{"formula": "Zn₀.₅₉Si₀.₂₃Sn₀.₁₈O₁.₄₁ glass", "xc": "ML-r²SCAN+rVV10", "remark": "a learned potential made the glass", "E-modulus [GPa]": 95}
{"formula": "amorphous Ta52H23Si25 at 2.115 g/cm³", "xc": "ML-r²SCAN+rVV10", "remark": "a learned potential made the glass", "E-modulus [GPa]": 179}
{"formula": "amorphous C90Te10 at 3.299 g/cm³", "xc": "ML-r²SCAN+rVV10", "remark": "a learned potential made the glass", "E-modulus [GPa]": 571}
{"formula": "amorphous As44S56", "xc": "ML-r²SCAN+rVV10", "remark": "a learned potential made the glass", "E-modulus [GPa]": 14.9}
{"formula": "amorphous Co40Fe51Y9", "xc": "ML-DFT-r2SCAN", "remark": "a learned potential made the glass; the modulus is about 15% above a fully relaxed glass's", "E-modulus [GPa]": 125}
{"formula": "aluminum hafnium magnesium oxynitride glass (Al₀.₅₅Hf₀.₃₄Mg₀.₁₁O₀.₈₂₄N₀.₅₂₇)", "xc": "ML-r²SCAN+rVV10", "remark": "a learned potential made the glass", "E-modulus [GPa]": 165}
{"formula": "Ge₀.₇₈Y₀.₂₂Ox glass", "xc": "ML-r²SCAN+rVV10", "remark": "a learned potential made the glass", "E-modulus [GPa]": 71}
{"formula": "non-crystalline Co₀.₄₁B₀.₂₇Ca₀.₂₃Nb₀.₀₉", "xc": "ML-DFT-r2SCAN", "remark": "a learned potential made the glass; the modulus is about 15% above a fully relaxed glass's", "E-modulus [GPa]": 80}
{"formula": "amorphous Co52Fe20B28", "xc": "ML-DFT-r2SCAN", "remark": "a learned potential made the glass; the modulus is about 15% above a fully relaxed glass's", "E-modulus [GPa]": 198}
{"formula": "amorphous Ge17Sb21Se62", "xc": "ML-r²SCAN+rVV10", "remark": "a learned potential made the glass", "E-modulus [GPa]": 17.1}
{"formula": "Ta₀.₄₇Si₀.₃₉Ti₀.₁₄O₂.₂₃ glass", "xc": "ML-r²SCAN+rVV10", "remark": "a learned potential made the glass", "E-modulus [GPa]": 78}
{"formula": "non-crystalline Al0.53Ti0.23Ta0.14Bi0.1O1.755", "xc": "ML-r²SCAN+rVV10", "remark": "a learned potential made the glass", "E-modulus [GPa]": 123}
{"formula": "Mg₀.₇₂Hf₀.₂₈O₁.₂₈ glass", "xc": "ML-r²SCAN+rVV10", "remark": "a learned potential made the glass", "E-modulus [GPa]": 134}
{"formula": "non-crystalline Ca₀.₆₃P₀.₃₇ (2.735 g/cm3)", "xc": "ML-r²SCAN+rVV10", "remark": "a learned potential made the glass", "E-modulus [GPa]": 59}
{"formula": "non-crystalline Cu₀.₇₈Hf₀.₁₃Nb₀.₀₉", "xc": "ML-DFT-r2SCAN", "remark": "a learned potential made the glass; the modulus is about 15% above a fully relaxed glass's", "E-modulus [GPa]": 98}
{"formula": "amorphous La44Zr43Ba13 oxide", "xc": "ML-r²SCAN+rVV10", "remark": "a learned potential made the glass", "E-modulus [GPa]": 87}